Machine-learning estimates, not calculations

formula; theory; remark; work of separation [J/m²]
Fm-3m ScSe(100) with an Im-3m Li(100) overlayer; surrogate r2SCAN+rVV10; -; 0.72
Fm-3m Ir(100) with a P63/mmc Nb4AlC3(0001) overlayer; surrogate r2SCAN+rVV10; -; 6.66
P63/mcm Zr5Si3(10-11) with a P63/mcm Hf5Ge3(10-11) overlayer; surrogate r2SCAN+rVV10; -; 3.61
Fm-3m InTe(111) on P63/mmc Ru(0001); surrogate r2SCAN+rVV10; -; 2.08
P4/mmm Ba2Nb5O9(001) on Cmcm ZrGe2(010); surrogate r2SCAN+rVV10; -; 1.76
Fm-3m BaO(100) with an I41md NbP(103) overlayer; surrogate r2SCAN+rVV10; this method failed a lab check: work of separation; 0.88
P6222 TaGe2(0001) with an I41/amd Sn(110) overlayer; surrogate r2SCAN+rVV10; -; 1.97
F-43m GaSb(110) with a P42/mnm V8N(100) overlayer; surrogate r2SCAN+rVV10; this method failed a lab check: work of separation; 2.98